Estimates, from a fitted model

# ML-estimated Poisson ratio; ML-estimated highest optical phonon frequency [cm⁻¹]; ML-estimated modulus of elasticity [GPa]; ML-estimated shear modulus [GPa]; ML-estimated volume per atom [Å³ per atom]
MgTi3SiC = 0.21 604 226 93 14.66
intermetallic LaGa9Ni2 = 0.29 269 118 44.1 17.10
As2N = 0.23 638 75 31.2 18.45
In2Ga7AgC4N12 = 0.33 1630 95 35.9 14.64
Dy2Zr2O7 (dysprosium zirconium oxide) = 0.27 780 232 92 13.15
Sr3Co(CN)3 = 0.31 1913 68 26.5 17.81
cubic H4ZrC4N (Fm-3m) = 0.29 3214 44.1 17.5 10.45
intermetallic CaAl3 = 0.23 325 93 38.8 20.6
intermetallic Nb0.249Mo0.807Co0.7776Fe1.1664 = 0.30 317 246 90 12.83
Ta0.88Ti2.12Al0.81C2 = 0.20 679 326 137 12.59
Sm2Zr2S7 = 0.29 380 100 40.1 21.6
intermetallic Ca6Fe23 = 0.28 310 117 45.5 15.34
WC0.9566As0.0503 = 0.21 709 595 265 10.57
TlNi0.034Ru1.966As2 = 0.29 314 96 37.9 19.22
B6Sb = 0.15 1037 349 153 10.14
BaNd2Cr2O7 (barium neodymium chromium oxide) = 0.26 685 215 90 12.84
Na3Fe2F7 (sodium iron fluoride) = 0.31 519 64 26.1 12.49
Ni3Se4O10Cl2 = 0.25 840 70 27.7 14.51
intermetallic NbTiMn = 0.33 331 158 58 15.60
cubic intermetallic WNbV (Im-3m) = 0.37 303 179 66 15.96
intermetallic NiSn4 = 0.30 181 85 30.5 22.3
intermetallic LaIn2 = 0.25 163 84 33.2 28.3
Ce5Si3 (cerium silicide) = 0.24 279 74 29.2 26.7
LaO (lanthanum oxide) = 0.30 304 167 66 17.13
CaLa2Al2O7 = 0.25 756 240 98 11.79
Mg3In0.0995Sb0.8955Bi0.995Te0.01 = 0.34 246 38.7 14.9 26.6
Ti3Zr2O3Al2 = 0.25 525 223 89 13.77
orthorhombic Nb2C (niobium carbide) (Pbcn) = 0.28 658 293 114 13.87
Ti6AlSiAu4 = 0.32 380 167 62 16.36
InGeTi6N4 = 0.24 584 276 111 12.19
Nd2CaGa2O7 = 0.28 710 184 72 12.55
Ti2Nb3Ta2N3 = 0.29 627 307 116 13.28